Learned estimates of DFT results for possibly hypothetical materials.

At the ML-DFT (r2SCAN) level, YSmV2O8 (I-4m2) shows a square of the maximum thickness-mode electromechanical coupling factor of 0.00 %.

At the ML-r²SCAN+U and HSE06 level, AcH3Sn3O6 (R3m, no. 160) shows a square of the maximum thickness-mode electromechanical coupling factor of 1.28 %.